Surrogate-model predictions for known or invented materials (not simulated directly):

According to ML-HSE06 hybrid DFT, antisite La on the Ca sublattice (La_{Ca}) in tetragonal CaLa2In2O7 (P42/mnm, tetragonal) (remark: further charges may be stable) has a (+/0) charge transition level above the VBM of 4.25 eV.